Properties predicted by machine learning for known or invented materials (not first-principles results)

ML-r²SCAN gives AuMgO6Sr2 (Fm-3m) a T_vis of a 10 nm film of 91 %. ML-r²SCAN gives ZrTiGa2Sn2Pt2 (Cm) a T_vis of a 10 nm film of 18.5 %. ML-r²SCAN gives La2CTe (R-3m) a T_vis of a 10 nm film of 50.2 %. ML-r²SCAN gives Mn3N2NbSn2 (P3m1) a T_vis of a 10 nm film of 23.9 %. ML-r²SCAN predicts that RhIrP (F-43m) has a T_vis of a 10 nm film of 29.1 %. ML-r²SCAN gives Al12GaN3 (P2/m) a T_vis of a 10 nm film of 11.1 %. ML-r²SCAN predicts that In4Nb5Pd (P4/mmm) has a T_vis of a 10 nm film of 23.5 %. ML-r²SCAN predicts that Cu2Hf2Mg4Re12Sc15 (Cmm2) has a T_vis of a 10 nm film of 23.1 %. ML-r²SCAN gives In9Mg2Th3 (Immm) a T_vis of a 10 nm film of 17.1 %. ML-r²SCAN predicts that BiSnZn4 (C2/c) has a T_vis of a 10 nm film of 11.2 %. ML-r²SCAN predicts that SrCu4HgMo5P8 (P-6m2) has a T_vis of a 10 nm film of 25.6 %. ML-r²SCAN gives CNi2SrZn2 (P4/mmm) a T_vis of a 10 nm film of 34.3 %.